Predictions of a model fitted to DFT for real and hypothetical materials (not simulated directly):

Nb7In (F4132) was studied in ML-r2SCAN meta-GGA, where its states at Fermi level equals 1.03 per eV per atom. YPdNi (Pnma) was studied in ML-r2SCAN meta-GGA, where its states at Fermi level equals 0.570 per eV per atom. Within ML-r2SCAN meta-GGA, Pd<sub>3</sub>Pt (R-3m) is found to have a states at Fermi level of 1.52 per eV per atom. Within ML-r2SCAN meta-GGA, Hf2PdSi (P63/mmc) is found to have a states at Fermi level of 0.72 per eV per atom.